orthorhombic scandium(III) sulfide (001) covered by orthorhombic Y$_{3}$Ge$_{5}$(010); ML-r2SCAN+rVV10 with HSE06 band edges (remark: this method failed a lab check); electron barrier height 0.25 eV
indium monoselenide (0001) [P6$_{3}$/mmc] covered by cubic lanthanum bismuthide (100); ML-r2SCAN+rVV10 with HSE06 band edges (remark: this method failed a lab check); electron barrier height -0.31 eV
orthorhombic Gd$_{3}$NbO$_{7}$(100) covered by rhombohedral PtCoO$_{2}$(0001); ML-r2SCAN+rVV10 with HSE06 band edges (remark: this method failed a lab check; 4f levels left out); electron barrier height 1.48 eV
orthorhombic magnesium orthosilicate (100) covered by cubic aluminum(100); ML-r2SCAN+rVV10 with HSE06 band edges (remark: this method failed a lab check); electron barrier height 2.75 eV
cubic magnesium oxide (100) covered by rhombohedral PtCoO$_{2}$(0001), coincidence cell 2; ML-r2SCAN+rVV10 with HSE06 band edges (remark: this method failed a lab check); electron barrier height 3.13 eV
tetragonal copper aluminum diselenide (103) covered by cubic LaCd(111); ML-r2SCAN+rVV10 with HSE06 band edges (remark: this method failed a lab check); electron barrier height 0.85 eV
cubic boron nitride (110) covered by tetragonal Ta$_{2}$Se(001); ML-r2SCAN+rVV10 with HSE06 band edges (remark: this method failed a lab check); electron barrier height 1.83 eV
rhombohedral gallium oxide (01$\bar{1}$2) covered by cubic TiW(110) [bcc (110)]; ML-r2SCAN+rVV10 with HSE06 band edges (remark: this method failed a lab check); electron barrier height 0.49 eV
P6/mmm HfB2(10-11) on P42/nmc ZrO2(100); ML-r2SCAN+rVV10 with HSE06 band edges (remark: this method failed a lab check); electron barrier height 1.42 eV
cubic ceria(111) covered by cubic HoTl(110); ML-r2SCAN+rVV10 with HSE06 band edges (remark: this method failed a lab check; 4f levels left out); electron barrier height 0.70 eV
SeF$_{2}$(101) [P4$_{1}$2$_{1}$2] covered by cubic tantalum(100); ML-r2SCAN+rVV10 with HSE06 band edges (remark: this method failed a lab check); electron barrier height 1.55 eV
cubic strontium oxide (100) covered by tetragonal manganese aluminum (001); ML-r2SCAN+rVV10 with HSE06 band edges (remark: this method failed a lab check); electron barrier height 1.12 eV
hexagonal SrTa$_{4}$O$_{11}$(11$\bar{2}$0) covered by tetragonal yttrium disilicide (001); ML-r2SCAN+rVV10 with HSE06 band edges (remark: this method failed a lab check); electron barrier height 0.90 eV
P4/mmm NbRu(111) on F-43m ZnS(100), fit 2; ML-r2SCAN+rVV10 with HSE06 band edges (remark: this method failed a lab check); electron barrier height 1.54 eV
trigonal platinum disulfide (0001) covered by hexagonal titanium(0001); ML-r2SCAN+rVV10 with HSE06 band edges (remark: this method failed a lab check); electron barrier height 0.78 eV
orthorhombic BiGaO$_{3}$(010) covered by tetragonal titanium trialuminide (001); ML-r2SCAN+rVV10 with HSE06 band edges (remark: this method failed a lab check); electron barrier height 0.53 eV
P41212 Ti5Si4(001) on P63mc GaN(0001)B, fit 2; ML-r2SCAN+rVV10 with HSE06 band edges (remark: this method failed a lab check); electron barrier height 0.72 eV
tetragonal potassium tetrafluoroaluminate (102) covered by cubic aluminum(111); ML-r2SCAN+rVV10 with HSE06 band edges (remark: this method failed a lab check); electron barrier height 2.40 eV
Fm-3m Ca(111) on P4/nmm BaHfN2(001); ML-r2SCAN+rVV10 with HSE06 band edges (remark: this method failed a lab check); electron barrier height 0.34 eV
hexagonal aluminum nitride (0001)A covered by cubic AuZn(111), coincidence cell 2; ML-r2SCAN+rVV10 with HSE06 band edges (remark: this method failed a lab check); electron barrier height 2.94 eV
cubic cobalt(II,III) oxide (111) covered by tetragonal dinickel boride (110); ML-r2SCAN+rVV10 with HSE06 band edges (remark: this method failed a lab check); electron barrier height 1.40 eV
orthorhombic Y$_{3}$TaO$_{7}$(010) covered by orthorhombic dicobalt silicide (101); ML-r2SCAN+rVV10 with HSE06 band edges (remark: this method failed a lab check); electron barrier height 2.00 eV
hexagonal copper(I) iodide (11$\bar{2}$0) covered by cubic Sc$_{3}$InN(100); ML-r2SCAN+rVV10 with HSE06 band edges (remark: this method failed a lab check); electron barrier height 1.12 eV
tetragonal calcium hydride chloride (001) covered by cubic MgCu$_{2}$(110); ML-r2SCAN+rVV10 with HSE06 band edges (remark: this method failed a lab check); electron barrier height 1.31 eV
monoclinic yttrium disilicate (110) covered by hexagonal vanadium aluminum carbide (0001); ML-r2SCAN+rVV10 with HSE06 band edges (remark: this method failed a lab check); electron barrier height 1.44 eV
orthorhombic SrCaGe(001) covered by tetragonal diplatinum silicide (100); ML-r2SCAN+rVV10 with HSE06 band edges (remark: this method failed a lab check); electron barrier height 0.59 eV
P-3m1 Ag2F(01-11) on P63/mmc Zr2N2S(10-10); ML-r2SCAN+rVV10 with HSE06 band edges (remark: this method failed a lab check); electron barrier height 0.54 eV
Sr$_{3}$Zr$_{2}$O$_{7}$(001) [I4/mmm] covered by cubic silver(111); ML-r2SCAN+rVV10 with HSE06 band edges (remark: this method failed a lab check); electron barrier height 2.14 eV
tetragonal Ba$_{2}$ZrS$_{4}$(001) covered by cubic molybdenum(110), coincidence cell 2; ML-r2SCAN+rVV10 with HSE06 band edges (remark: this method failed a lab check); electron barrier height -0.98 eV
cubic silver iodide (110) covered by trigonal platinum diselenide (0001); ML-r2SCAN+rVV10 with HSE06 band edges (remark: this method failed a lab check); electron barrier height 1.43 eV
gadolinium pyrogermanate (010) [C2/m] covered by hexagonal chromium antimonide (0001); ML-r2SCAN+rVV10 with HSE06 band edges (remark: this method failed a lab check; 4f levels left out); electron barrier height 1.30 eV
hexagonal zinc sulfide (10$\bar{1}$0) [4H polytype] covered by cubic HoRh(110); ML-r2SCAN+rVV10 with HSE06 band edges (remark: this method failed a lab check; 4f levels left out); electron barrier height 1.04 eV